These notes report only estimates from a machine-learned model of what the named methods would give, not calculations or measurements. Some random noise has been added.

In this work, the dopant segregation energy for one Li atom in an interstitial position at the interface that Si(110) forms with FeB₄ (remark: an idealized interface) at the ML-predicted r²SCAN level is -0.4 eV.
Q: What is the ML-predicted r²SCAN best-site segregation energy for the Al_i defect where Na meets Ge(111) (remark: an idealized interface)? A: -3.0 eV.
What does ML-predicted r²SCAN give for the interfacial segregation energy of the B_i defect at the TiSi/SiGe(100) interface (remark: an idealized interface)? about -4.2 eV.
The ML-predicted r²SCAN result for the segregation energy (energy change on moving the dopant from inside the semiconductor to its most stable interface site) of interstitial Cr sitting between the Cu₃Se₂ film and the Si(100) surface (remark: an idealized interface) is -0.9 eV.
The ML-predicted r²SCAN functional places the best-site segregation energy (interface minus semiconductor interior) for one Hf atom in an interstitial position at the interface of Si(100) with an overlayer of a-Lu₀.₈Ti₀.₂O₁.₆ (remark: an idealized interface; a learned potential made the glass) at -2.65 eV.
The segregation energy (final minus initial energy as the dopant leaves the semiconductor interior for the best interface site) obtained with ML-predicted r²SCAN for one Zr atom in an interstitial position at the boundary between Si(100) and a film of Ni₃Ge (remark: an idealized interface) is -2.9 eV.
The ML-predicted r²SCAN bulk-to-interface transfer energy (dopant energy at the best interface site minus that in the semiconductor) for the Bi_Si substitutional defect at the interface that Si(111) forms with MoNi₄ (relaxed from COD 1523776) (remark: an idealized interface) is -1.3 eV.
The table lists the ML-predicted r²SCAN bulk-to-interface segregation energy for an extra Na atom between lattice sites located at the Si(110)/PdSn₃ boundary (remark: an idealized interface) as -1.6 eV.
The entry for Mg substituting for Si placed at the ZrOs-on-Si(100) interface (remark: an idealized interface) records the ML-predicted r²SCAN bulk-to-interface transfer energy (dopant energy at the best interface site minus that in the semiconductor) as about -2.78 eV.
The interface segregation energy obtained with ML-predicted r²SCAN for H at an interstitial site at the junction of a-HfTiO₄ and Si(100) (remark: an idealized interface; a learned potential made the glass) is -1.1 eV.
